# Output of a DFT surrogate for materials that may not exist (not calculations)

Crystal  Symmetry  Theory  Interband part of Im ε(ω) at a photon energy of 3 eV
SrAl4Rh5  P4/mmm  ML-r2SCAN  9.1
BaFeAsTe  No. 129  ML-r2SCAN  6.61
strontium ytterbium fluoride (Sr4YbF10)  No. 139  ML-r2SCAN  0.196
intermetallic SrMg2  No. 12  ML-r2SCAN  4.57
intermetallic Ca3Pd2Au2  No. 12  ML-r2SCAN  6.93
intermetallic Ba3CuZn2  No. 123  ML-r2SCAN  5.74
intermetallic La2Mg6Zn7In9  No. 148  ML-r2SCAN  12.6
lithium palladium arsenide (Li5Pd2As)  No. 8  ML-r2SCAN  7.9
yttrium titanium phosphide (Y3Ti4P2)  No. 189  ML-r2SCAN  12.2
intermetallic Mn5WZn6  No. 71  ML-r2SCAN  14.2
tantalum rhodium gold boride (Ta2Rh4Au2B)  No. 139  ML-r2SCAN  24.0
Lu5AlGa6Ag2O  No. 59  ML-r2SCAN  15.3